Predictions of a model fitted to DFT (not calculations)

With ML-r²SCAN, we obtain for RaMg4F10 (space group I4/mmm) a conduction-band effective mass along c of 0.54 m0. Calculations on ZrV(AsO4)3 (space group R3c, rhombohedral) with ML-r²SCAN yield a conduction-band effective mass along c of 5.6 m0. Calculations on Li2Ca2MgSn2Te6 (space group R-3m, rhombohedral) with ML-r²SCAN yield a conduction-band effective mass along c of 0.69 m0. Calculations on strontium lead chloride (Sr3PbCl8) (space group I4/mmm, tetragonal) with ML-r2SCAN+rVV10 yield a conduction-band effective mass along c of 5.3 m0.